Estimates, from a fitted model

Columns: ML-estimated Debye temperature θ_D [kelvins]; ML-estimated highest phonon frequency [cm⁻¹]; ML-estimated coefficient of thermal expansion [10⁻⁶/K]; ML-estimated formation enthalpy [eV per atom]
CePt₃C₀.₁₆Si₀.₈₄ | 220 416 10 -1.01
sodium copper lead oxide (NaCu₀.₁Pb₁.₉O₄) | 247 603 19 -1.19
rubidium palladium selenide (RbPd₂Se₂) | 159 231 30 -0.65
Rh₀.₈₁Ru₀.₁₉ intermetallic | 482 230 8 0.01
MnSiTi₂BrO₁₃ | 396 1149 8 -1.84
Cr₀.₈Ru₀.₂ intermetallic | 496 288 9 0.06
C₈Li₄O₄Ti | 532 1700 16 -1.00
CaIr intermetallic | 231 240 13 -0.29
zinc mercury telluride (Zn₀.₈₂Hg₀.₁₈Te) | 200 194 7.8 -0.50
yttrium erbium silicide (Y₂ErSi₂) | 353 315 11 -0.86
YNa₂Bi₂Se₂O₄ | 242 518 19 -1.80
Ca3Ge4Rh4 | 280 300 12 -0.79
strontium aluminum gallium germanide (SrAl₀.₅Ga₀.₅Ge) | 281 336 15 -0.56
manganese copper carbide (Mn₂CuC) | 416 673 12 -0.02
Zr₄GeC₃ | 586 624 7.6 -1.03
LaCuAsO | 308 376 14 -1.96
lanthanum rhodium magnesium antimonide (LaRh₀.₉₉Mg₀.₀₁Sb) | 246 195 12 -1.05
CrGaCo₀.₂₈Fe₁.₇₂ intermetallic | 410 289 14 -0.13
dysprosium molybdenum carbide (Dy₂Mo₂C₃) | 419 787 7.3 -0.45
cadmium zinc telluride (Cd₀.₁₃Zn₀.₈₇Te₂) | 204 194 14 -0.35
NiAl0.6Ge0.4 | 369 341 15 -0.51
Pr(Bi3Ru)4 | 167 191 14 -0.13
Zr0.9In0.1 (space group Im-3m) | 262 201 9 -0.17
Cr₁.₉₆Fe₀.₀₄GeC | 476 618 12 -0.14
Ba₄Al₂Na₂₂GeO₂₀ | 394 670 21 -2.08
CoAg0.048Hg0.552O2 | 316 684 8 -1.07
Ni0.6Co0.4S2 | 430 455 13 -0.46
calcium rhodium germanide (CaRhGe₂) | 303 276 14 -0.71
thallium copper silver selenide (TlCuAgSe₃) | 161 229 12 -0.20
NaGa intermetallic | 262 223 35 -0.17
Co5N2 | 441 632 13 0.02
Pb₀.₂₅Sn₀.₇₅Se₀.₂Te₀.₈ | 190 70.0 21 -0.34